Surrogate-model predictions

At the ML-estimated r2SCAN+rVV10 level, a VN(100)/InGaN2(010) [wurtzite (10-10)] junction (remark: this method failed a lab check: work of separation) shows a work of separation of 1.77 J/m².

According to ML-estimated r2SCAN+rVV10, a Hf(0001)/Hf2N2S(0001) junction (remark: this method failed a lab check: work of separation) has a work of separation of 3.21 J/m².

At the ML-estimated r2SCAN+rVV10 level, a Fe(111)/TiN(100) junction shows a work of separation of 3.1 J/m².

According to ML-estimated r2SCAN+rVV10, a BeO(10-10)/TmOI(001) junction has a work of separation of 0.27 J/m².

According to ML-estimated r2SCAN+rVV10, a Mo3Ga(100)/NbP(001) junction has a work of separation of 5.2 J/m².

At the ML-estimated r2SCAN+rVV10 level, an YPt2(111)/K2Se(111) junction (remark: this method failed a lab check: work of separation) shows a work of separation of 1.11 J/m².

At the ML-estimated r2SCAN+rVV10 level, a TaB2(10-11)/Li(110) junction shows a work of separation of 2.21 J/m².

According to ML-estimated r2SCAN+rVV10, Fm-3m Ir2P(100) on P63/mmc Zr2InN(0001) has a work of separation of 6.49 J/m².

According to ML-estimated r2SCAN+rVV10, a NbGa3(101)/PbSe(110) junction (remark: this method failed a lab check: work of separation) has a work of separation of 1.22 J/m².

At the ML-estimated r2SCAN+rVV10 level, Cmc21 Al4CO4(010) on Cmc21 Mg2PN3(100) shows a work of separation of 0.99 J/m².

According to ML-estimated r2SCAN+rVV10, Cr(110) on ZrN(001) (rock salt structure) (remark: this method has passed no lab check, and failed one on pairs that react) has a work of separation of 2.63 J/m².

At the ML-estimated r2SCAN+rVV10 level, Fd-3m HfW2(110) on P63/mcm Ti5Si3(10-10) shows a work of separation of 5.34 J/m².

According to ML-estimated r2SCAN+rVV10, a Na(111)/ZnO2H2(001) junction (remark: this method failed a lab check: work of separation) has a work of separation of 1.04 J/m².

At the ML-estimated r2SCAN+rVV10 level, an YAg(110)/TiAl3(101) junction shows a work of separation of 2.73 J/m².

According to ML-estimated r2SCAN+rVV10, R-3m Sr2NBr(10-14) on F-43m BeTe(110) has a work of separation of 0.42 J/m².

According to ML-estimated r2SCAN+rVV10, a Sn(110)/MgPSe3(0001) junction (remark: this method failed a lab check: work of separation) has a work of separation of 0.3 J/m².